Surrogate-model predictions

We ran ML-r2SCAN+rVV10 on NdSb(100)/Al(100) and found that its work of separation is 1.18 J/m².

We ran ML-r2SCAN+rVV10 on TaN(10-10) (P-6m2)/BaAg5(10-10) and found that its work of separation is 1.71 J/m².

When Ta5Ge3(110)/TaIr3(100) is calculated with ML-r2SCAN+rVV10, the work of separation is 5.67 J/m².

When BaNb4O6(001)/Tm(0001) is calculated with ML-r2SCAN+rVV10, the work of separation is 2.94 J/m².

When Ir3Si(110)/TiSi(001) is calculated with ML-r2SCAN+rVV10, the work of separation is 5 J/m².

We ran ML-r2SCAN+rVV10 on VNi3(001)/PdGe(101) and found that its work of separation is 3.67 J/m².

We ran ML-r2SCAN+rVV10 on YGa2(0001)/Pt(100) and found that its work of separation is 4.84 J/m².

We ran ML-r2SCAN+rVV10 on the Pt(001)–MgTiO3(10−14) interface (remark: this method failed a lab check: a work of adhesion's change between two substrates) and found that its work of separation is 1.19 J/m².

When the Cr(110)–SrO(110) interface is calculated with ML-r2SCAN+rVV10 (remark: this method failed a lab check: a work of adhesion's change between two substrates), the work of separation is 1.8 J/m².

We ran ML-r2SCAN+rVV10 on Zr(0001) on BaO-ended BaTiO3(001) (cubic perovskite structure) (remark: this method failed a lab check: a work of adhesion's change between two substrates) and found that its work of separation is 1.45 J/m².

When AlTi4N3(0001)/NiSi2(111) is calculated with ML-r2SCAN+rVV10, the work of separation is 4.18 J/m².

We ran ML-r2SCAN+rVV10 on I4/mmm Pr2O2Te(101) on Pnnm InS(100) and found that its work of separation is 0.5 J/m².

When NdSb(100)/c-BN(110) is calculated with ML-r2SCAN+rVV10 (remark: this method failed a lab check: work of separation), the work of separation is 0.65 J/m².

We ran ML-r2SCAN+rVV10 on Fm-3m ThN(100) on C2/c CaAl4O7(110) (remark: this method failed a lab check: work of separation) and found that its work of separation is 2.22 J/m².

We ran ML-r2SCAN+rVV10 on Sb2Te3(0001)/HfS3(001) and found that its work of separation is 0.3 J/m².

We ran ML-r2SCAN+rVV10 on Sr2Nb5O9(001)/Y5Ge3(10-10) and found that its work of separation is 2.31 J/m².

When Bi2SiO5(100)/rhombohedral LaAlO3(01-12) is calculated with ML-r2SCAN+rVV10, the work of separation is 2 J/m².

When Hf(0001)/Pd2Si(10-10) is calculated with ML-r2SCAN+rVV10, the work of separation is 4.24 J/m².

We ran ML-r2SCAN+rVV10 on PtSe2(0001)/Rh(111) and found that its work of separation is 1.86 J/m².

When TmMg(110)/BaCu2Se2(001) is calculated with ML-r2SCAN+rVV10 (remark: this method failed a lab check: work of separation), the work of separation is 2.53 J/m².

When TaNi2(001)/AgInSe2(110) is calculated with ML-r2SCAN+rVV10 (remark: this method failed a lab check: work of separation), the work of separation is 2.17 J/m².

We ran ML-r2SCAN+rVV10 on the Au(001)–C-ended Ti3AlC(001) interface (remark: this method has passed no lab check, and failed one on pairs that react) and found that its work of separation is 2.75 J/m².

When I4/mcm Zr2Ni(101) on P63/mmc Re(10-11) is calculated with ML-r2SCAN+rVV10, the work of separation is 5 J/m².

When P63/mcm Sc5Ge3(0001) on P-3m1 Er2O2Se(0001) is calculated with ML-r2SCAN+rVV10 (remark: this method failed a lab check: work of separation), the work of separation is 1.95 J/m².

We ran ML-r2SCAN+rVV10 on Mg(10-10)/c-BN(110) (remark: this method failed a lab check: work of separation) and found that its work of separation is 0.91 J/m².

We ran ML-r2SCAN+rVV10 on MnPt(101)/PrMg(111) and found that its work of separation is 3.01 J/m².

When K(110) on TiAl-ended Ti3AlC(111) (antiperovskite structure) is calculated with ML-r2SCAN+rVV10 (remark: this method has passed no lab check, and failed one on pairs that react), the work of separation is 0.95 J/m².

When Sc5Si3(0001)/NiSb(10-10) is calculated with ML-r2SCAN+rVV10, the work of separation is 2.34 J/m².

When Fd-3m LaRh2(110) on P21/c Sr2B2O5(101) is calculated with ML-r2SCAN+rVV10 (remark: this method failed a lab check: work of separation), the work of separation is 1.31 J/m².

When TiB2(0001)/CdAs2(100) is calculated with ML-r2SCAN+rVV10 (remark: this method failed a lab check: work of separation), the work of separation is 3.4 J/m².

When NdHg(111)/ScGe2(010) is calculated with ML-r2SCAN+rVV10, the work of separation is 2.22 J/m².

We ran ML-r2SCAN+rVV10 on Ba2CaWO6(112)/GaAs(110) and found that its work of separation is 0.95 J/m².